Estimates for ideal, clean interfaces

At the surrogate r2SCAN+rVV10 level, olivine-type BeAl$_2$O$_4$(010) on a cubic CaTe(100) substrate shows a work of separation per unit area of 1.02 J m⁻².
At the surrogate r2SCAN+rVV10 level, cubic Mo$_3$Si(100) on a cubic Ar(100) substrate (remark: this method failed a lab check: work of separation) shows a work of separation per unit area of 0.2 J m⁻².
At the surrogate r2SCAN+rVV10 level, Be(0001) on LaScO3(010) (orthorhombic perovskite structure) (remark: this method failed a lab check: a work of adhesion's change between two substrates) shows an interface separation energy of 0.94 J m⁻².
At the surrogate r2SCAN+rVV10 level, Au(111) bonded to ZrO$_2$(101) (tetragonal zirconia structure) (remark: this method failed a lab check: a work of adhesion's change between two substrates) shows an interface separation energy of 0.65 J m⁻².
At the surrogate r2SCAN+rVV10 level, I4/mmm Gd2BiO2(101) on Pnma ZrPtGe(001) shows a work of separation per unit area of 1.69 J m⁻².
According to surrogate r2SCAN+rVV10, Fm-3m TiN(100) on Cmcm CaAg(111) has a work of separation per unit area of 1.11 J m⁻².
According to surrogate r2SCAN+rVV10, Pt(001) bonded to Si-terminated La$_2$SiO$_5$(010) (X1 oxyorthosilicate structure) (remark: this method failed a lab check: a work of adhesion's change between two substrates) has an interface separation energy of 0.95 J m⁻².
At the surrogate r2SCAN+rVV10 level, cubic SrTiO$_3$(100) on a tetragonal Cu$_2$ZnSnSe$_4$(100) substrate shows a work of separation per unit area of 0.42 J m⁻².
At the surrogate r2SCAN+rVV10 level, P4/nmm InBi(102) on Pnma Pd3B(010) shows a work of separation per unit area of 2.07 J m⁻².
According to surrogate r2SCAN+rVV10, rhombohedral RbSmS$_2$(10$\bar{1}$4) on a rhombohedral KHoS$_2$(10$\bar{1}$4) substrate has a work of separation per unit area of 1.07 J m⁻².
At the surrogate r2SCAN+rVV10 level, delafossite PtCoO$_2$(0001) on a tetragonal LiOH(001) substrate (remark: this method failed a lab check: work of separation) shows a work of separation per unit area of 1.22 J m⁻².
According to surrogate r2SCAN+rVV10, hexagonal TaSi$_2$(0001) on an orthorhombic Fe$_3$C(110) substrate has a work of separation per unit area of 4.62 J m⁻².
At the surrogate r2SCAN+rVV10 level, hexagonal Zr(0001) on a tetragonal AlInP$_2$(001) [zincblende (100)] substrate (remark: this method failed a lab check: work of separation) shows a work of separation per unit area of 2.57 J m⁻².
According to surrogate r2SCAN+rVV10, P63/mmc Ti3Al(10-10) on R-3m RbLaS2(10-14) (remark: this method failed a lab check: work of separation) has a work of separation per unit area of 1.65 J m⁻².
According to surrogate r2SCAN+rVV10, tetragonal Pd$_4$Se(100) on a cubic TiW(111) [bcc (111)] substrate has a work of separation per unit area of 5.53 J m⁻².
At the surrogate r2SCAN+rVV10 level, Chevrel-phase Mo$_3$Te$_4$(10$\bar{1}$1) on a rock-salt InTe(100) substrate shows a work of separation per unit area of 0.5 J m⁻².
According to surrogate r2SCAN+rVV10, tetragonal FePd(101) on an orthorhombic Pd$_3$Te$_2$(010) substrate has a work of separation per unit area of 2.31 J m⁻².
According to surrogate r2SCAN+rVV10, orthorhombic Nb$_2$C(100) on a rhombohedral MnTiO$_3$(0001) substrate (remark: this method failed a lab check: work of separation) has a work of separation per unit area of 2.55 J m⁻².
According to surrogate r2SCAN+rVV10, Fd-3m Bi2Ir2O7(100) on Pnma Ca2Si(001) (remark: this method failed a lab check: work of separation) has a work of separation per unit area of 2.83 J m⁻².
According to surrogate r2SCAN+rVV10, cubic YbHg(110) on a TiO$_2$(112) (I4$_1$/amd) substrate (remark: this method failed a lab check: work of separation) has a work of separation per unit area of 1.64 J m⁻².
According to surrogate r2SCAN+rVV10, Im-3m W(100) on Fd-3m ZrW2(111) has a work of separation per unit area of 5.74 J m⁻².
At the surrogate r2SCAN+rVV10 level, fcc Ag(100) on a cubic SrSe(100) substrate (remark: this method failed a lab check: work of separation) shows a work of separation per unit area of 0.74 J m⁻².
According to surrogate r2SCAN+rVV10, orthorhombic MgGeN$_2$(100) on a monoclinic In$_2$Ge$_2$O$_7$(110) substrate has a work of separation per unit area of 1.95 J m⁻².
According to surrogate r2SCAN+rVV10, cubic LaMg$_2$(110) on a bcc Na(100) substrate has a work of separation per unit area of 0.86 J m⁻².
At the surrogate r2SCAN+rVV10 level, cubic TaN(100) on a cubic AgCl(100) substrate (remark: this method failed a lab check: work of separation) shows a work of separation per unit area of 1.22 J m⁻².
According to surrogate r2SCAN+rVV10, Cmcm Hf3AlN(010) on I-4 BAsO4(100) (remark: this method failed a lab check: work of separation) has a work of separation per unit area of 3.97 J m⁻².
At the surrogate r2SCAN+rVV10 level, I-43m Pd16S7(110) on R-3m PtCoO2(0001) shows a work of separation per unit area of 4.24 J m⁻².
At the surrogate r2SCAN+rVV10 level, loellingite FeAs$_2$(010) on a perovskite NdRhO$_3$(001) substrate shows a work of separation per unit area of 1.65 J m⁻².
At the surrogate r2SCAN+rVV10 level, hexagonal WSe$_2$(0001) on an orthorhombic LaFeO$_3$(110) substrate shows a work of separation per unit area of 0.4 J m⁻².
At the surrogate r2SCAN+rVV10 level, CuPd(110) bonded to V$_2$O$_5$(001) (shcherbinaite structure) (remark: this method failed a lab check: a work of adhesion's change between two substrates) shows an interface separation energy of 0.89 J m⁻².
According to surrogate r2SCAN+rVV10, tetragonal CdSiAs$_2$(101) on a rock-salt NaH(100) substrate has a work of separation per unit area of 0.3 J m⁻².
At the surrogate r2SCAN+rVV10 level, I4/mcm W2B(001) on Fm-3m Ag(100) shows a work of separation per unit area of 3.41 J m⁻².